# Approximate values from a learned model for possibly hypothetical materials (not first-principles results)

1. monoclinic Be3Mn4Si3O12Se (space group P2): ML-r2SCAN+U and HSE06 ε(0) 7
2. orthorhombic K2Nb5Cd18Sb3O33 (space group Imm2): ML-PBEsol+U ε(0) 22
3. orthorhombic FeAsO4 (ferric arsenate) (space group Pnma): ML-r2SCAN+U and HSE06 ε(0) 11
4. perovskite samarium scandate: ML-PBE0 ε(0) 24
5. orthorhombic LiVO(AsO4) (lithium vanadyl arsenate) (space group Pnma): ML-r2SCAN+U and HSE06 ε(0) 10
6. orthorhombic Ag2Ni2Mo3O12 (space group P212121): ML-r2SCAN+U and HSE06 ε(0) 9
7. trigonal Sr6Ni5O15 (space group P321): ML-r2SCAN+U and HSE06 ε(0) 16
8. cubic TiTe3O8 (titanium tellurite) (space group Ia-3): ML-r2SCAN meta-GGA ε(0) 56
9. monoclinic Na4Mg4Np3P3N2O18 (space group P21): ML-r2SCAN meta-GGA ε(0) 11
10. monoclinic Nb2S3I4 (space group C2): ML-r2SCAN meta-GGA ε(0) 7
11. triclinic Y5TeAsBr2O10 (space group P-1): ML-r2SCAN meta-GGA ε(0) 13
12. orthorhombic La5Sc5B10Sb16As4 (space group P21212): ML-r2SCANh ε(0) 23
13. La2SeO2 (space group P-3m1): ML-r2SCAN meta-GGA ε(0) 17
14. monoclinic Na15Ta3NbAg5O20 (space group C2/m): ML-r2SCAN meta-GGA ε(0) 12
15. monoclinic Ba2CaGeSe4 (space group P2/m): ML-r2SCAN and r2SCAN+rVV10 ε(0) 40
16. Sb2Mn4O11 (space group C2/c): ML-r2SCAN meta-GGA ε(0) 15
17. tetragonal MgSnAs2 (space group I-42d): ML-r2SCAN meta-GGA ε(0) 12
18. BaSbVO6 (space group P63): ML-r2SCANh ε(0) 14
19. monoclinic ZnCdPd2F12 (space group P2): ML-r2SCAN meta-GGA ε(0) 5.9
20. monoclinic Sr4GdTaO8 (space group P21/c): ML-r2SCAN meta-GGA ε(0) 24
21. triclinic SrCaSc2Ge2N6 (space group P1): ML-r2SCAN meta-GGA ε(0) 20
22. monoclinic ThP2O7 (thorium pyrophosphate) (space group P21): ML-r2SCAN+D4 ε(0) 7
23. monoclinic CaCdSi2O6 (space group P21): ML-r2SCAN+U, with HSE06's ε∞ ε(0) 8
24. BaZnGe2P4 (space group Fmm2): ML-HSEsol ε(0) 14
25. triclinic CsCoVF6 (space group P-1): ML-r2SCAN+U+rVV10 and HSE06 ε(0) 7
26. tetragonal Ba2HgTe2 (space group P4/nmm): ML-r2SCAN meta-GGA ε(0) 17
27. monoclinic SnTe2 (tin ditelluride) (space group P21/c): ML-r2SCAN meta-GGA ε(0) 13
28. double perovskite Sr2ErTaO6: ML-r2SCAN meta-GGA ε(0) 27
29. triclinic LiV(SbO4)F (space group P-1): ML-r2SCAN+U and HSE06 ε(0) 14
30. rhombohedral MgW2MoN6 (space group R3m): ML-r2SCAN meta-GGA ε(0) 20
31. BaY2O4 (space group Pnma): ML-HSE06 hybrid DFT ε(0) 18
32. monoclinic BaTe2O5 (space group P21/c): ML-r2SCAN meta-GGA ε(0) 14